According to ML-hybrid DFT (HSE06), NaLiCl2O8 (space group Pnma) has an estimated Eg of 8.15 eV.
According to ML-hybrid DFT (HSE06), strontium sulphate (space group Cmcm) has an estimated Eg of 7.87 eV.
According to ML-hybrid DFT (HSE06), Rb2Sn3Bi20As15 (space group R3m) has an estimated Eg of 0.00 eV.
According to ML-hybrid DFT (HSE06), Ra3TiTe5 (space group I4/mcm) has an estimated Eg of 1.27 eV.